Approximate values: calculated results with some random noise added.

With approximate r²SCAN, the migration barrier (in all three dimensions) for interstitial Ni diffusion in Mg1 O1 (charge state 0) is about 1.0 eV.
Density functional theory with approximate r²SCAN puts the migration barrier (in all three dimensions) for interstitial Sb diffusion in Se1 Zn1 (charge state +3) at 0.4 eV.
The approximate r²SCAN migration barrier (along [0 0 1]) for interstitial Ni diffusion in α-quartz GeO2 (charge state +2, unpaired electrons: 2) is about 0.50 eV.
Approximate r²SCAN puts the migration barrier (within the (0 0 1) plane) for interstitial Pd diffusion in Al1 N1 (charge state 0) at about 1.03 eV.
Turning to Zr migration by the interstitial mechanism in SiC (F-43m, 3C, charge +4) (remark: In r2SCAN a form with the displaced host atom further from the guest, or the host further rearranged, lies up to 0.5 eV below the lowest compact form), the approximate HSE migration barrier (in all three dimensions) amounts to about 2.2 eV.
The approximate HSE value of the migration barrier (in all three dimensions) for interstitial vanadium diffusion in rhombohedral LiTaO3 (charge state +2, unpaired electrons: 3) is about 2.32 eV.
According to approximate HSE, the migration barrier (in all three dimensions) for interstitial Mg diffusion in Se1 Zn1 (charge state +2) equals 1.2 eV.
The approximate HSE value of the migration barrier (in all three dimensions) for interstitial P diffusion in zincblende BAs (charge state +1) is about 1.64 eV.
The migration barrier (within the (0 0 1) plane) that approximate r²SCAN assigns to interstitial N diffusion in bulk 2H-MoS2 (charge state 0, unpaired electrons: 1) is about 2.13 eV.
In approximate r²SCAN, the migration barrier (along [0 0 1]) associated with interstitial Au diffusion in α-quartz SiO2 (charge state -1) is about 0.3 eV.
The migration barrier (in all three dimensions) for Cr migration by the interstitial mechanism in AlAs (F-43m, zinc-blende, charge +1, unpaired electrons: 5), according to approximate HSE, is 0.80 eV.
Approximate r²SCAN | Se migration by the vacancy mechanism in AlAs (F-43m, zinc-blende, on As's site, paired with a vacancy of As, charge +2) (remark: The guest and the vacancy have formal charges of one sign, so they may repel, and be kept together only by the definition) | migration barrier (in all three dimensions) | 2.6 eV
The short answer is that the approximate HSE migration barrier (in all three dimensions) for interstitial Ga diffusion in In1 P1 (charge state +3) is about 1.14 eV.
